Within ML-r²SCAN, amorphous SiO2/HfO2 with an oxide layer of 75% C and 25% W (remark: a learned potential made the glass; this method failed a lab check; the HfO2 is largely crystalline) is found to have a Vth shift of -0.447 V.
Within ML-r²SCAN, CdZnS2 [P-4m2] is found to have a direction-averaged phonon thermal conductivity of the isotopically pure crystal at 300 K from the Boltzmann transport equation with r2SCAN of 14.6 W/m-K.
Within ML-r²SCAN, Ca1 H4 O6 V4 [C2221, orthorhombic] is found to have a high-frequency dielectric constant of 7.62.
K3 Mo1 O5 [P21/c, monoclinic] was studied in ML-r²SCAN+U, where its formation energy equals -1.94 eV atom⁻¹.
Interstitial Pa in Pa2Mg4O9 [P-3c1] was studied in ML-DD-RSH-CAM (remark: further charges may be stable), where its donor level (1+/0) above Ev equals 5.82 eV.
Within ML-r²SCAN+rVV10, Fm-3m Ar(100) on F-43m ZnTe(110) (remark: this method failed a lab check) is found to have a work of separation (WoS) of 0.12 J/m².
Within ML-r²SCAN+rVV10, amorphous Sn64In26Zn10 oxide (remark: a learned potential made the glass) is found to have an energy of formation ΔEf of -1.74 eV atom⁻¹.
Within ML-r²SCAN, Co3 Dy1 Ga2 [P6/mmm, hexagonal] is found to have an intraband plasma frequency of 2.95 eV.
Ge/Al0.25Ga0.75As0.875P0.125 on GaAs(001) was studied in ML-HSE06 + SOC (remark: this method failed a lab check), where its Ev(Ge) - Ev(Al0.25Ga0.75As0.875P0.125) equals 0.77 eV.
Within ML-r²SCAN+rVV10, a (102) slab of Ba1 Bi2 Hg1 [P4/nmm, tetragonal] is found to have a γ_surf of 0.55 J/m².
the Ni(100) (Fm-3m)/Ba2PbO4(001) (I4/mmm) interface was studied in ML-r²SCAN+rVV10 with HSE06 band edges (remark: this method failed a lab check), where its Schottky barrier Φn equals -0.15 eV.
Within ML-r²SCAN, Li2 Na4 O5 Sn1 [I4mm, tetragonal] is found to have an electron band mass of 0.45 m_e.
Within ML-r²SCAN+rVV10, amorphous Ta53Al36Ti11 oxide (remark: a learned potential made the glass) is found to have an energy of formation ΔEf of -3.11 eV atom⁻¹.
Rb1 S5 Sb3 [P21/c, monoclinic] was studied in ML-r²SCAN+rVV10, where its εs equals 28.5.
A (110) slab of Mg1 Si1 Zn1 [Cmmm, orthorhombic] was studied in ML-GGA-PBEsol, where its γ_surf equals 0.74 J/m².
Within ML-r²SCAN+rVV10, lanthanum boron germanium aluminum oxide glass (B/(La+B+Ge+Al) = 0.23, Ge/(La+B+Ge+Al) = 0.2, Al/(La+B+Ge+Al) = 0.14) (remark: a learned potential made the glass) is found to have a density (d) of 4.89 g/cc.